Learned estimates of DFT results for possibly hypothetical materials:

With ML-r2SCAN, we obtain for the (100) surface of CaCu3 in Pm-3m a workfunction of 3.1 eV.
Calculations on a PdSb2(100)/Au(111) stack with ML-r2SCAN+rVV10 (remark: this method failed a lab check) yield a work per unit area to separate the interface into two free surfaces of 1.5 J/m2.